These calculated values have been blurred a little, so none is exact

According to approximate HSE06, Al on Hf's site next to Si on Hf's site in o-HfO2 (Pca21) (remark: the host may rearrange around Al_Hf–Si_Hf(+1); the host may rearrange around Al_Hf–Si_Hf(+2)) has a transition level above valence band (+2/+1) of 0.33 eV.

According to approximate HSE06, the N-on-O substitution paired with the Al vacancy at nearest-neighbour distance in θ-Al2O3 (remark: N_O–v_Al can rearrange into a lower defect) has a E(0/-2) − E_VBM of 2.92 eV.

According to approximate HSE06, a Cl atom occupying a C site paired with a Mg_Si substitution in 4H-SiC has a neutral-state association energy of 6.34 eV.